Machine-learning estimates, not calculations

formula  method  remark  work of interfacial separation [J m⁻²]
orthorhombic Ir3Si4(100)/hexagonal Ti(10-11)  estimated r2SCAN+rVV10  -  4.48
D03 Fe3Al(110)/tetragonal AgInS2(110)  estimated r2SCAN+rVV10  this method failed a lab check: work of separation  2.26
orthorhombic Pd3S(110)/half-Heusler ZrCoBi(110)  estimated r2SCAN+rVV10  this method failed a lab check: work of separation  2.94
hexagonal Ta2GaC(0001)/rhombohedral Sb2Te3(0001)  estimated r2SCAN+rVV10  this method failed a lab check: work of separation  2.26